Estimates from a network trained on simulations for possibly hypothetical materials (not calculations):

We ran ML-DFT (r2SCAN) on YAu7Zn5 intermetallic in P6322 and found that its modulus of rigidity (G) is 29 GPa. We ran ML-hybrid DFT (HSE06) on a Ca antisite on the vanadium site (Ca_V) in Ca2V2O7 (calcium vanadium oxide) in P-1 (remark: further charges may be stable) and found that its (0/+1) donor level above the valence band is 1.8 eV. We ran ML-DFT (r2SCAN) on the (010) facet of LaAg4Bi2 intermetallic in Cmmm and found that its electron work function is 4.0 eV. When Te on Hf's site in HfTe3O8 in Ia-3 (in the growth that favours it most) is calculated with ML-r²SCAN with HSE06 band edges (remark: further charges may be stable), the defect formation energy with EF halfway between the VBM and CBM is 0.6 eV. We ran ML-HSE06, on the structure from r²SCAN+U on AgMnF3 (silver manganese fluoride) in P-1 and found that its ion-clamped dielectric constant is 2.7. When Cd (0001)/single-layer HfS2 is calculated with ML-r²SCAN+rVV10, the unrelaxed W_sep is 0.5 J m-2. We ran ML-DD-RSH-CAM on an As-for-S substitution (As_S) in CrS (chromium sulfide) in R-3m (remark: further charges may be stable) and found that its acceptor ionization energy (−1/0) is 0.7 eV. We ran ML-r²SCAN+rVV10 on C15H14Re2CuN6O2 in P-1 and found that its formation enthalpy is -0.1 eV/atom. We ran ML-RPBE on the (100) surface of K3Sr6Cu6Ag2P9 in Fm-3m and found that its DFT (RPBE) adsorption energy for N* is 0.6 eV. When Ca on Ge's site in Ca4GeS5 in I4 (in the growth that favours it most) is calculated with ML-r²SCAN with HSE06 band edges (remark: further charges may be stable), the defect formation energy with EF halfway between the VBM and CBM is 0.0 eV. We ran ML-DFT (r2SCAN) on LaMg2Al intermetallic in Cmcm and found that its bulk modulus is 46 GPa. When MgFeSiO6 in P21/c is calculated with ML-r²SCAN+U, the me* is 7 m_0. We ran ML-DFT (r2SCAN) on TaRu/CdSe (0001) and found that its interfacial energy γ is 0.5 J m-2. When a Se-for-Zr substitution (Se_Zr) in TbInZrS5 (terbium indium zirconium sulfide) in Pnma (at the chemical potential limit most favorable to the defect) is calculated with ML-r²SCAN+rVV10 with HSE06 band edges (remark: further charges may be stable), the defect formation energy with EF halfway between the VBM and CBM is 1.7 eV. We ran ML-r²SCAN+rVV10 with HSE06 band edges on a S antisite on the W site (S_W) in ordered WSe0.5S1.5 in Pm (remark: further charges may be stable) and found that its acceptor ionization energy (−1/0) is 0.8 eV. We ran ML-DFT (r2SCAN) on PdWN2 (palladium tungsten nitride) in P63/mmc and found that its εs is 21. We ran ML-hybrid DFT (HSE06) on MgCdMnO4 in Imma and found that its estimated VBM–CBM gap is 3.0 eV. We ran ML-r²SCAN+rVV10 on the (010) facet of Cs2Pt3Se4 (cesium platinum selenide) in Fmmm and found that its specific surface energy is 0.2 J m-2. We ran ML-DFT (r2SCAN) on Ca2LaTaO6 (calcium lanthanum tantalum oxide) in P-3c1 and found that its isotopically pure average lattice thermal conductivity at 300 K (r2SCAN, BTE) is 2.6 W/(m K). We ran ML-HSE06 + SOC on an InxAl1−xAs (x = 0.75)/InxGa1−xAs (x = 0.8125) heterostructure, coherently strained to (001)-oriented GaSb (remark: this method failed a lab check) and found that its CBM of In0.8125Ga0.1875As relative to In0.75Al0.25As is -0.3 eV. When Tl2IrBr2Cl4 in C2/m is calculated with ML-r²SCAN+rVV10, the estimated VBM–CBM gap is 0.0 eV. We ran an ML model of the study of adsorption in HSE06+D4 (starting from r²SCAN's structures) on a MoTe3O12(110) slab in P-1 and found that its HSE06-D4 Ead of H is -2.4 eV. When LiGa2GeSb in R3m is calculated with ML-r²SCAN+rVV10, the bulk modulus is 55 GPa. When NbAgTc4 intermetallic in F-43m is calculated with ML-DFT (r2SCAN), the estimated VBM–CBM gap is 0.0 eV.